Estimates, from a fitted model

Columns: ML-estimated band gap [electronvolts]; ML-estimated static permittivity; ML-estimated coefficient of thermal conductivity [W/(cm K)]; ML-estimated average atomic volume [Å³]; ML-estimated heat of formation [eV per atom]
LiGaSi0.2Ge1.8Se6 = 2.47 9.8 0.0110 25.0 -0.65
YbV0.92P0.08O4 = 3.79 12.6 0.0378 12.80 -3.14
TlGa0.7In0.3Se2 = 1.67 23.3 0.00442 27.0 -0.61
FeGeO2 = 1.67 14.9 0.0444 13.09 -1.43
TlPb0.99Eu0.01I3 = 2.22 22.1 0.00277 41.0 -0.65
Ba0.15Sr0.85CrSeF = 1.35 11.3 0.0280 19.78 -2.26
Na2SrSiO4 = 5.53 9.5 0.0204 13.38 -2.83
VOsO5 = 0.64 19.7 0.060 13.05 -1.66
SrB5HO9 = 6.42 6.5 0.0253 9.69 -2.67
Lu1.76Gd0.24O3 [#206] = 5.62 12.4 0.068 14.26 -3.88
Eu0.02La1.98SO2 [#164] = 4.53 15.6 0.056 19.61 -3.64
Cl9S6Tm7 = 3.98 9.6 0.0278 26.0 -2.50
KCeTeO = 2.22 12.6 0.0166 27.1 -2.45
Ca0.41Sr0.59TiGeO5 = 3.49 43.7 0.0202 12.62 -2.88
EuAg2GeSe4 = 1.76 12.8 0.0056 25.2 -0.79
Ba3Y6Bi2Se15 = 1.40 24.7 0.0066 27.8 -1.81